Machine-learning estimates, not calculations

Task: estimate the estimated HSE06 result for Cl on O's site next to Cl on O's site in rutile SnO2 in P42/mnm.
Answer: complex binding energy for total charge +2 -0.12 eV

Q: What does estimated HSE06 give for W substituting for B paired with the V_N defect at nearest-neighbour distance in bulk hexagonal BN?
A: The energy lowering upon pairing, W_B(+1) + v_N(+1) → W_B–v_N(+2) is 2.2 eV.

Task: estimate the ML-estimated HSE06 result for a nearest-neighbor pair of Na in place of one In atom and substitutional Ca on the In sublattice in InGaZnO4 in P2/m (an ordered alloy).
Answer: pair binding energy (Ca_In(0) + Na_In(0) → Ca_In–Na_In(0)) 0.76 eV

Q: What does ML-estimated HSE06 give for Mn on Ga's site next to Na on Ga's site in wurtzite GaN?
A: The energy gain upon Mn_Ga(+1) + Na_Ga(0) → Mn_Ga–Na_Ga(+1) is 1.35 eV.

Task: estimate the estimated HSE06 result for Y on Zn's site next to interstitial H in wurtzite ZnO.
Answer: binding energy for all-neutral constituents -0.24 eV

Task: estimate the ML-HSE06 result for Ta in place of one Zr atom beside Ta substituting for Zr in monoclinic ZrO2.
Answer: binding energy of the +1 complex 0.11 eV

Q: What does ML-HSE06 give for Cu substituting for Ga as a nearest neighbour of a single Zn atom replacing Ga in β-Ga2O3?
A: The stabilization energy of the pair in Cu_Ga(0) + Zn_Ga(0) → Cu_Ga–Zn_Ga(0) is 0.55 eV.

Q: What does ML-estimated HSE06 give for the first-neighbour pair formed by the Fe interstitial and Te on the Si sublattice in diamond cubic Si?
A: The binding energy (positive if they attract) (Te_Si(0) + Fe_i(0) → Te_Si–Fe_i(0)) is 0.43 eV.

Q: What does ML-predicted HSE06 give for the first-neighbour pair formed by the S-on-As substitution and Mn substituting for Ga in zinc-blende GaAs?
A: The binding energy with pair and constituents neutral is 1.69 eV.

Task: estimate the surrogate HSE06 result for the nearest-neighbour configuration of interstitial K and a single F atom replacing O in α-Al2O3.
Answer: binding energy (positive if they attract) (F_O(+1) + K_i(+1) → F_O–K_i(+2)) -0.34 eV

Task: estimate the estimated HSE06 result for a Co_i interstitial beside substitutional Ta on the Hf sublattice in monoclinic HfO2.
Answer: binding energy (positive if they attract) (between neutral defects) 0.43 eV

Q: What does ML-predicted HSE06 give for a single N atom replacing O with a single Ba atom replacing Si as its nearest neighbour in quartz (SiO2) in P3221?
A: The energy lowering upon pairing, Ba_Si(+1) + N_O(0) → Ba_Si–N_O(+1) is 3.37 eV.

Task: estimate the estimated HSE06 result for a complex of an indium atom occupying a molybdenum site and oxygen substituting for sulfur in 2H-MoS2 in P63/mmc.
Answer: binding energy, neutral complex from neutral partners 0.36 eV

Q: What does ML-HSE06 give for the Mg_Si-S_C complex in 4H-SiC?
A: The energy lowering upon pairing, Mg_Si(-1) + S_C(+2) → Mg_Si–S_C(+1) is 1.86 eV.

Task: estimate the estimated HSE06 result for a complex of arsenic in place of one nitrogen atom and substitutional tin on the aluminum sublattice in w-AlN.
Answer: Fermi-level-dependent binding energy at the valence band's top -1.23 eV